Crystal & Functional & Remark & Work of separation [J/m²] \\
\hline
P63/mmc NiAs(10-10) on P63/mmc Ti3Al(0001) & ML-r2SCAN+rVV10 & this method failed a lab check & 3.2 \\
film of cubic Ni₃Si(110) on trigonal CaCd₂P₂(0001) & ML-r2SCAN+rVV10 & this method failed a lab check & 2.7 \\
film of monoclinic Sr₂Ru₃O₁₀(101̄) on hexagonal SrCuAs(112̄0) & ML-r2SCAN+rVV10 & this method failed a lab check & 2.4 \\
film of tetragonal Ti₄O₅(100) on orthorhombic BaZnF₄(010) & ML-r2SCAN+rVV10 & this method failed a lab check & 1.1 \\
Fm-3m Al(110) on P-3m1 Cs2PtC2(10-10) & ML-r2SCAN+rVV10 & this method failed a lab check & 0.3 \\
film of monoclinic PrNbO₄(221̄) on hexagonal CdSe(101̄0) & ML-r2SCAN+rVV10 & this method failed a lab check & 0.7 \\
film of rhombohedral MgPdF₆(011̄2) on cubic BaSnO₃(110) & ML-r2SCAN+rVV10 & this method failed a lab check & 1.2 \\
film of rhombohedral Mo₃Te₄(101̄1) on rhombohedral GaF₃(011̄2) & ML-r2SCAN+rVV10 & this method failed a lab check & 0.4 \\